Properties predicted by machine learning for materials that may not exist

formula & symmetry & theory & remark & estimated E$_{gap}$ [eV] \\
\hline
Hg2ZnTe3 & Cmc21 & ML-HSEsol & - & 0.7 \\
C12H12Cl2N2O4S & P-1 & ML-HSE & - & 3.9 \\
Sc2SnSb & I-42d & ML-HSE & - & 0.0 \\
Ba$_8$Bi$_{16}$O$_{47}$S & Cm & ML-HSEsol & - & 2.2 \\
caesium praseodymium sulfate & Pnna & ML-HSE & 4f levels left out & 7.4 \\
BaH$_3$NO$_6$Sr & C2/m & ML-HSE & - & 5.0 \\
Cs$_2$S$_4$TiZn & Fddd & ML-HSE & - & 3.4 \\
BMoOS & Pmc2$_1$ & ML-HSE & - & 0.2 \\
FHf$_2$I$_3$N$_2$O$_2$Y$_2$ & P-3m1 & ML-HSE & - & 1.8 \\
S$_2$SeSiTl$_2$ & P-1 & ML-GW (G0W0@r2SCAN) & - & 3.0 \\
SnAlLiSe₄ & I4̄, No. 82 & ML-DD-r2SCANH with spin-orbit coupling & - & 3.1 \\
Ba3Ca2Ge2N6 & C2/m & ML-HSE & - & 2.6 \\
magnesium tin nitride & P-4m2 & ML-QSGW & - & 2.8 \\
Li$_2$PS$_4$Sb & I4/mcm & ML-HSE & - & 1.5 \\
AuCuNiO$_4$ & Imma & ML-HSE & - & 0.0 \\
RbNa3Ga4Se6 & C2/m & ML-HSE & - & 2.1 \\